Approximate values: calculated results with some random noise added.

Within approximate hybrid DFT (HSE06), the metastable transition level ε(−1/−2) measured down from the CBM for the v_{O}–v_{Zr} pair in ordered Hf0.5Zr0.5O2 (Pc, ordered alloy structure) comes to 4.47 eV.
This section concerns the O-on-As substitutional defect at the interface of Al0.5Ga0.5As on (001)-oriented GaAs (2D concentration of 1.56×10¹⁴ atoms per cm²), whose segregation energy from bulk GaAs in approximate hybrid DFT (HSE06) is -1.09 eV.
The approximate hybrid DFT (HSE06) data give the metastable transition level ε(+3/+2) measured from the VBM for the Sc_{Si}–C_{i} pair in 4H-SiC (remark: Sc_Si–C_i(+3) can rearrange into a lower defect; Sc_Si–C_i(+3) may not be converged) as 0.3 eV.
In approximate hybrid DFT (HSE06), the metastable transition level ε(−2/−3) measured from the VBM associated with Al on Hf's site next to Sn on Hf's site in monoclinic HfO2 (P21/c) is about 4.42 eV.
The entry for the C_{Al}–Ti_{Al} pair in alpha-Al2O3 (R-3c) (remark: C_Al–Ti_Al(0) has rearranged away from the named sites) records the approximate hybrid DFT (HSE06) transition level ε(+2/0) measured from the VBM as 3.84 eV.
Here the conduction band offset ΔEc (positive if lower in In0.0625Al0.1875Ga0.75As) for In0.0625Al0.1875Ga0.75As/Al0.6875Ga0.3125As0.875P0.125 on GaAs(001) is given by approximate HSE06+SOC as 0.45 eV.
The approximate r2SCAN (VASP, unrelaxed, k points: 4) functional places the segregation energy ΔE_seg vs. bulk for substitutional As at the Ge site with 5 Ti and 2 Si neighbours (site 6) in the amorphous layer of the a-Ti0.50(Si,Ge)0.50/Si0.5Ge0.5 contact (sample 6) at -0.93 eV.
With exchange and correlation described by approximate r2SCAN+rVV10 with HSE06 band edges, the conduction band offset ΔEc (positive if lower in WSe2) for Mo0.25W0.75Te2 on WSe2 is -0.1 eV.
Based on approximate hybrid DFT (HSE06), the transition level ε(−1/−2) measured from the VBM for the Ge_{Al}–v_{Al} pair in corundum (Al2O3) (remark: Ge_Al–v_Al can rearrange into a lower defect) is estimated at 1.67 eV.
Note that the approximate hybrid DFT (HSE06) metastable transition level ε(−2/−3) measured from the VBM for C on O's site next to interstitial H in alpha-Al2O3 (R-3c) (remark: the host may rearrange around C_O–H_i(-3)) is about 5.23 eV.
This section concerns a defect pair of a substitutional Ge impurity at the Si site and a substitutional vanadium impurity at the Si site in 4H-SiC, whose pairing energy (neutral defects, positive means attraction) in approximate hybrid DFT (HSE06) is 0.31 eV.
Approximate r2SCAN+rVV10 with HSE06 band edges puts the valence band offset ΔEv (positive if lower in BiNbO4) for α-BiNbO4(010) covered by tetragonal tribarium silicate (110) at 0.98 eV.
